Estimates for ideal, clean interfaces

At the surrogate r2SCAN+rVV10 level, P6/mmm YbSi2(11-21) on Fm-3m LaTe(100) shows a work of separation of 1.5 J/m².